Calculated results with some random noise added

Formula & System & Method & Result \\
\hline
monoclinic HfO2 & Ba on Hf's site next to S on O's site & approximate HSE06 & binding energy (positive if they attract) (Ba_Hf(-2) + S_O(+2) → Ba_Hf–S_O(0)) 2.33 eV \\
α-Al2O3 & complex of a Mg atom occupying an Al site and Zn replacing an Al atom & approximate HSE06 & binding energy of the complex formed via Mg_Al(-1) + Zn_Al(-1) → Mg_Al–Zn_Al(-2) -0.47 eV \\